Estimates, from a fitted model

# ML-estimated elastic constant C12 [gigapascals]
Tb₃Ta₂SbO₁₂ is 98
Li₀.₆Pd₀.₄ is 46.4
LaSb₃ is 39.0
Pb₀.₈₇Sm₀.₁₃O₁.₇₅ is 90
Fe0.47Ga0.47O is 126
Co₂PtO₄ is 159
Fe0.33Mn0.67 is 75
La₂HfIn is 40.5
MnZn2O4 is 120
BaAgF3 (Pm-3m) is 45.9
Zr0.9Ti0.1 is 71
NaF₀.₄Br₀.₆ is 16.6
Al0.8Co6.32Mo0.088W0.792 is 166
Na5Nd2Cd3F17 is 39.9
Pt₀.₉Cu₀.₁B₁.₉₇ is 195
AgRu₃ is 165